compound  symmetry  method  ΔE to next VB (same spin) [eV]
triclinic MnNbO6Ra2  P1  ML-r²SCAN+U  0.84